Machine-learning estimates, not calculations

Calculations on the -5 state of Na on Ga moving with a neighbouring V_Ga in Ga2O3 (β-phase) with ML-r2SCAN yield an energy barrier for diffusion (excluding formation) of 1.93 eV.